Learned estimates of DFT results for possibly hypothetical materials (not calculations):

ML-r²SCAN run on TiV4W2C7 (R-3m) finished: plasma frequency = 3.91 eV
ML-r²SCAN run on Ba4Si3HgBi4 (Pc) finished: plasma frequency = 1.11 eV
ML-r2SCAN+rVV10 run on Cu2In7ScSb2Se4 (#160) finished: plasma frequency = 1.68 eV
ML-r²SCAN run on Zn4AlTi5 (#123) finished: plasma frequency = 3.35 eV
ML-r²SCAN run on Co5RhPt6 (Immm) finished: plasma frequency = 5.32 eV
ML-r²SCAN run on CoIr3Ni2 (#194) finished: plasma frequency = 4.65 eV
ML-r2SCAN+rVV10, from the Fermi surface run on BiK (#225) finished: average plasma frequency = 5.04 eV
ML-r²SCAN run on ZrScP2 (#166) finished: plasma frequency = 5.16 eV
ML-r²SCAN run on Zn2LaSb2 (#164) finished: plasma frequency = 3.95 eV
ML-r²SCAN run on ZnCu2Ce4 (#166) finished: plasma frequency = 2.47 eV
ML-r²SCAN run on Sc3Au4Al4 (Cmcm) finished: plasma frequency = 3.29 eV
ML-r²SCAN run on AgLa5 (#156) finished: plasma frequency = 2.43 eV